Estimates for ideal, clean interfaces

Crystal  Theory  Remark  Work per unit area to separate the interface into two free surfaces [J/m²]
monoclinic cobalt monogermanide (110) grown on rhombohedral RbSmO2(0001)  ML-r2SCAN+rVV10  this method failed a lab check: work of separation  0.51
silica(101) (P4_12_12) grown on orthorhombic Ca3VN3(010)  ML-r2SCAN+rVV10  -  2.37
Fm-3m DyH2(111) on Pm-3m VIr3(111)  ML-r2SCAN+rVV10  -  3.16
P4/mbm Nb3Si2(110) on P63/m Nb3Se4(10-10)  ML-r2SCAN+rVV10  -  2.12